crystalline Nb3Cr on amorphous ZrO2 with 7 O/nm² between them; ML-r²SCAN (remark: a learned potential made the glass; this method failed a lab check); effective work function: 3.94 eV
BaCaSe2 in P63/mmc; ML-r2SCAN+rVV10; bulk modulus: 45.8 GPa
Rb2MnSnS4 in I-4; ML-r2SCAN+rVV10; hole mass: 5.8 m_e
orthorhombic AgBiNaRb in Pmma, No. 51; ML-r2SCAN+rVV10; hole mass: 0.91 m_e
monoclinic Ni3PtTe8 in C2/m, No. 12; ML-r2SCAN+rVV10; bulk modulus: 54 GPa
RaZnP2O7 in C2; ML-r²SCAN; formation energy: -2.57 eV/atom
orthorhombic As2CaN2S2Sr7 in Cmcm, No. 63; ML-r2SCAN+rVV10; formation energy: -1.53 eV/atom
amorphous scandium-germanium-selenium (9 at.% Sc, 10 at.% Ge and 81 at.% Se); ML-r2SCAN+rVV10 (remark: a learned potential made the glass); formation energy: -0.24 eV/atom
AlIn7Ga3Sn2Ru2 in R-3m; ML-HSE; estimated band gap: 0.00 eV
monoclinic BO6PdTa in P2/m, No. 10; ML-r2SCAN, quasi-harmonic to first order; mean linear thermal expansion at 300 K by r2SCAN: 4.6 10⁻⁶/K
tetragonal AgBr4CoNa in I-4, No. 82; ML-r2SCAN+U+rVV10; electron effective mass: 20.8 m_e
cubic Sb2Y in Pa-3, No. 205; ML-PBEsol + SOC; resistivity at 300 K: 58 μΩ cm
(101)-oriented monoclinic CNa2O3 surface in P21/m, No. 11, from the bulk band edges; ML-r²SCAN; ionization potential: 4.96 eV
orthorhombic Ag24AlGe4Zr in Pnma, No. 62; ML-r²SCAN; estimated band gap: 0.00 eV
amorphous B14Sb29Ge6Ag51; ML-r2SCAN+rVV10 (remark: a learned potential made the glass); formation energy: 0.25 eV/atom
rhombohedral Cu5F4O7SV3 in R3, No. 146; ML-r²SCAN; shear modulus: 22.6 GPa